Surrogate-model predictions

crystal & symmetry & system & method & migration barrier [eV] \\
\hline
cadmium telluride (CdTe) & - & phosphorus diffusing interstitially, q=-1 & surrogate DFT-r2SCAN & 0.77 \\
Si3N4 & P63/m & Sb migration by the interstitial mechanism, β-phase, charge +1 & estimated DFT-r2SCAN & 0.09 \\
WS2 & P63/mmc & Sb migration by the interstitial mechanism, bulk 2H, charge +1 & surrogate DFT-HSE06 & 1.1 \\
zircon-type ZrSiO$_{4}$ & - & tellurium diffusing interstitially, q=+2 & ML-predicted DFT-HSE06 & 0.64 \\